Surrogate-model predictions

With ML-r2SCAN, we obtain for Sn interstitial in charge state 0 in SiC in F-43m (3C) a migration energy of 1.8 eV.
With ML-r2SCAN, we obtain for Pd in interstitial configuration [+2] in HfO2 in Pca21 (polar orthorhombic) a migration barrier of 2.18 eV.